Surrogate-model predictions

- 4H-SiC, Sb on the Si sublattice paired with a vacancy on the C sublattice at nearest-neighbour distance: ML-HSE06 energy gain upon Sb_Si(+1) + v_C(+2) → Sb_Si–v_C(+3) 0.04 eV